Task: estimate the ML-HSE result for hexagonal Rh2Rb3Cl9 (space group P63/mmc, hexagonal).
Answer: predicted bandgap 3.08 eV

Task: estimate the ML-r²SCAN result for ZrNiSn2 (space group Cmmm).
Answer: E_f -0.37 eV/atom

Q: What does ML-r2SCAN+rVV10 give for the aluminum (111)–zirconia (−111) (baddeleyite structure) interface (remark: this method failed a lab check)?
A: The separation work is 1.10 J/m².

Task: estimate the ML-HSE06 with spin–orbit coupling result for In0.4375Al0.5625As0.5P0.5/InAlP (68.75% In), strained to GaAs (001) (remark: this method failed a lab check).
Answer: hole barrier from In0.4375Al0.5625As0.5P0.5 into In0.6875Al0.3125P 0.12 eV